crystal & theory & remark & CBM of the second layer relative to the first layer [eV] \\
\hline
Zn₀.₁₂₅Cd₀.₁₈₇₅Mg₀.₆₈₇₅Se/Hg₀.₂₅Zn₀.₆₂₅Cd₀.₁₂₅S₀.₅Te₀.₅ heterojunction, (001) orientation, at the in-plane lattice constant of MgS₀.₁₂₅Te₀.₈₇₅ & ML-HSE06 with spin–orbit coupling & this method failed a lab check & -0.6 \\